# Surrogate-model predictions

Formula	Space group	Theory	Result
gadolinium molybdenum oxide (GdMoO<sub>5</sub>)	P2<sub>1</sub>/c	ML-r²SCAN	hole mass 14.4 m_e
ordered Mg<sub>0.8</sub>Hg<sub>0.2</sub>Se	I-4	ML-r2SCAN+rVV10	hole mass 1.40 m_e
BiAgZrSr<sub>3</sub>Se<sub>7</sub>	R-3m	ML-r2SCAN+rVV10	hole mass 0.64 m_e
Sn2GeF6	P-1	ML-r²SCAN	hole mass 2.32 m_e
BeAgPS<sub>4</sub>	I-4	ML-r²SCAN	hole mass 1.40 m_e
KNdS<sub>2</sub>O<sub>8</sub>	C2/m	ML-r²SCAN	hole mass 6.3 m_e
potassium strontium vanadium chloride (KSrVCl<sub>6</sub>)	P4bm	ML-r2SCAN+U+rVV10	hole mass 11.3 m_e
Zn2InPS2	Pca21	ML-r2SCAN+rVV10	hole mass 0.71 m_e
ordered Sn<sub>0.5</sub>Ge<sub>0.5</sub>Se<sub>2</sub>	I-4	ML-r2SCAN+rVV10	hole mass 0.92 m_e
calcium aluminum oxide (Ca<sub>2</sub>Al<sub>2</sub>O<sub>5</sub>)	P2<sub>1</sub>/c	ML-r2SCAN+rVV10, without spin-orbit coupling, averaged at 300 K, over all directions	mean hole mass 3.6 mₑ
RaAl<sub>2</sub>O<sub>7</sub>B<sub>2</sub>	R32	ML-r²SCAN	hole mass 8.1 m_e
radium molybdenum palladium oxide (Ra<sub>2</sub>MoPdO<sub>6</sub>)	P-1	ML-r²SCAN	hole mass 3.6 m_e
V<sub>3</sub>Zn<sub>5</sub>O<sub>12</sub>F	P-1	ML-r²SCAN	hole mass 3.9 m_e
CuV<sub>2</sub>Y<sub>3</sub>CaSbO<sub>14</sub>	P2/c	ML-r²SCAN	hole mass 12.2 m_e
In<sub>2</sub>Ag<sub>2</sub>Se<sub>3</sub>S	C2	ML-r2SCAN+rVV10	hole mass 0.66 m_e
Br7Nb3Th	P3m1	ML-r2SCAN+rVV10	hole mass 5.0 m_e
rubidium indium bromide (Rb<sub>2</sub>InBr<sub>3</sub>)	C2/c	ML-r2SCAN+rVV10, averaged at 300 K	mean hole mass 2.88 mₑ
MgSiAsN	I212121	ML-r2SCAN+rVV10, without spin-orbit coupling, averaged at 300 K, over all directions	mean hole mass 0.60 mₑ
strontium cobalt hafnium oxide (Sr<sub>9</sub>Co<sub>2</sub>Hf<sub>5</sub>O<sub>21</sub>)	C2/c	ML-r2SCAN+U	hole mass 15.4 m_e
Ta<sub>3</sub>SeI<sub>6</sub>Br	P3m1	ML-r2SCAN+rVV10	hole mass 6.0 m_e
Be<sub>5</sub>Sb<sub>2</sub>Te<sub>4</sub>	C222<sub>1</sub>	ML-r2SCAN+rVV10	hole mass 0.41 m_e
Al<sub>2</sub>(SnO<sub>4</sub>)(OH)<sub>3</sub>Br·6H<sub>2</sub>O	C2/c	ML-r2SCAN+rVV10	hole mass 19.9 m_e
HfCuRbSe<sub>2</sub>S	Cmcm	ML-r²SCAN	hole mass 0.54 m_e
barium aluminum antimonide (Ba<sub>3</sub>Al<sub>2</sub>Sb<sub>4</sub>)	C2/c	ML-r2SCAN+rVV10	hole mass 0.38 m_e